Surrogate-model predictions

interface between Al(111) and SrHfO3(001) (orthorhombic perovskite structure)
functional: estimated r²SCAN+rVV10
remark: this method failed a lab check: a work of adhesion's change between two substrates
work of separation: 1.2 J/m²

R-3m RbLaO2(10-14) on P42/nmc ZrO2(100)
functional: estimated r²SCAN+rVV10
work of separation: 1.56 J/m²

film of cubic ZnAl2O4(110) on cubic Cu3NbSe4(110)
functional: estimated r²SCAN+rVV10
work of separation: 0.87 J/m²

film of oP10-CrB4(101) on cubic Cu3NbSe4(110)
functional: estimated r²SCAN+rVV10
remark: this method failed a lab check: work of separation
work of separation: 1.18 J/m²

film of M'-GdTaO4(11-1) on tetragonal BAsO4(100)
functional: estimated r²SCAN+rVV10
work of separation: 0.61 J/m²

film of δ-NbN(100) on trigonal HfSe2(0001)
functional: estimated r²SCAN+rVV10
remark: this method failed a lab check: work of separation
work of separation: 1.2 J/m²

Im-3m Ir3Ge7(100) on P4/mmm TiAl(110)
functional: estimated r²SCAN+rVV10
work of separation: 2.78 J/m²

film of monoclinic TaTe2(20-1) on rhombohedral La4Ti3O12(0001)
functional: estimated r²SCAN+rVV10
remark: this method failed a lab check: work of separation
work of separation: 0.46 J/m²

film of tetragonal TiH2(101) on fcc Ni(111)
functional: estimated r²SCAN+rVV10
work of separation: 3.48 J/m²

film of hexagonal SrIn2P2(0001) on cubic Tl2PtCl6(111)
functional: estimated r²SCAN+rVV10
work of separation: 1.06 J/m²

Pnnm Zr2Se(010) on Fm-3m Co(110)
functional: estimated r²SCAN+rVV10
work of separation: 3.79 J/m²

film of CsCl-type ThTe(110) on cubic TaIr3(111)
functional: estimated r²SCAN+rVV10
work of separation: 3.03 J/m²

film of pyrochlore Bi2Ru2O7(110) on hexagonal Ti5Si3(10-10)
functional: estimated r²SCAN+rVV10
work of separation: 4.73 J/m²

film of rhombohedral BaGeF6(01-12) on cubic BaTe(100)
functional: estimated r²SCAN+rVV10
work of separation: 0.47 J/m²

interface between Ce(111) and AlF3(11−20) (rhombohedral trifluoride structure)
functional: estimated r²SCAN+rVV10
remark: this method failed a lab check: a work of adhesion's change between two substrates
work of separation: 0.93 J/m²

film of cubic Cu3Au(100) on cubic YSe(100)
functional: estimated r²SCAN+rVV10
work of separation: 1.74 J/m²